Machine-learning estimates, not calculations

Crystal & Theory & Remark & Work of separation [J/m²] \\
\hline
ZrRu (100) (Pm$\bar{3}$m) deposited on La$_2$SiO$_5$ (010) (P2$_1$/c) & estimated r²SCAN+rVV10 & this method failed a lab check: work of separation & 1.41 \\
Pt$_3$Ge (101) (I4/mcm) deposited on Si (110) (Fd$\bar{3}$m) & estimated r²SCAN+rVV10 & this method failed a lab check: work of separation & 3.25 \\